Surrogate-model predictions for known or invented materials

We ran ML-r²SCAN+SOC on Rb₃AsBr₆ (space group P2₁/c) and found that its spin splitting ΔCB is 0.0 meV.

When Ni₃Au₁₂Ag (space group P4/mmm) is calculated with ML-DFT-r2SCAN, the minimum unscreened ħω_p over polarizations is 5.21 eV.